ML-DFT-r2SCAN predicts that trigonal Ca4Al2Te5 (space group #164) has an enthalpy of formation of -1.38 eV/atom.

ML-DFT-r2SCAN predicts that hexagonal PaPdP (space group #194) has an enthalpy of formation of -1.10 eV/atom.

an ML model of a dielectric-dependent hybrid with spin–orbit coupling predicts that a β-AlGa0.75In0.25O3/β-In0.5Al0.5GaO3 heterostructure, strained to β-Al0.25Ga1.75O3 (010) (remark: this method failed a lab check) has a conduction band offset ΔE_c (positive if lower in β-AlIn0.25Ga0.75O3) of -0.76 eV.

ML-DFT-r2SCAN predicts that ZrSi on top of AlGaN2(0001) has a γ_int of 0.87 J m⁻².

ML-HSE06 with spin–orbit coupling predicts that a GaP/AlSb heterostructure, strained to Zn0.125Cd0.875Se (001) (remark: this method failed a lab check) has a valence band offset ΔE_v (positive if lower in AlSb) of -0.22 eV.

ML-DFT-HSE06 predicts that triclinic Bi2AgF12 (space group #1) has an estimated E_gap of 2.67 eV.

ML-DFT-HSE06 predicts that CuMn2Sn3(PO4)6 (space group P1) has an estimated E_gap of 2.81 eV.

ML-DFT-r2SCAN gives a-SiO2/a-HfO2 (oxide layer: 50% Tm + 50% Tl) (remark: a learned potential made the glass; this method failed a lab check; the HfO2 is largely crystalline) a ΔVt of -0.752 V.

ML-DFT-PBEsol predicts that hexagonal Y4ThFe5Sb5As4 (space group #186) has an incompressibility of 104 GPa.

ML-r2SCAN+rVV10 with HSE06 band edges predicts that the Ca(111)/trigonal boria-type B2O3(01−11) interface has an electron barrier height of 2.12 eV.

ML-DFT-HSE06 gives triclinic C11F8Bi3NiS4 (space group #2) an estimated E_gap of 0.89 eV.

ML-r2SCAN+rVV10 gives the (10-14) facet of rhombohedral Mg3Sc2Se2 (space group #166) a work function of 3.37 eV.